{"formula": "Ba5In2Sb6", "sg": "P-6", "xc": "ML-r2SCAN+rVV10", "hole mass [m_e]": 0.6}